Machine-learning estimates, not calculations

According to estimated HSE06, the F_C–Sc_C complex in 4H-SiC (space group P63mc, hexagonal) has a pairing energy (neutral defects, positive means attraction) of 3.26 eV.